## Sr3Sb6Si4O26 in P-62m, Si on Sb's site
ML-r²SCAN with HSE06 band edges results
remark: further charges may be stable
acceptor ionization energy (-1/0): 1.97 eV

## cesium mercury sulfide Cs₂HgS in Fm3̄m
ML-r²SCAN+rVV10 results
hole effective mass mp*: 1.19 m₀

## cesium rubidium niobium selenide CsRb₂Nb₃Se₉ in R3̄m
ML-r²SCAN+rVV10 results
electron effective mass: 1.30 m₀

## Sc3Pd2Ge6 in Cmmm, (131) surface
ML-r²SCAN results
E_vac − EF: 4.29 eV